A fitted model's guesses for real and hypothetical materials:

## interface between Pt(001) and anatase-type TiO2(101)
ML-r2SCAN+rVV10 with HSE06 band edges results
electron barrier: 0.53 eV

## C8H15BiO6 (P21, monoclinic)
ML-r2SCAN+rVV10 results
energy of formation: -0.51 eV per atom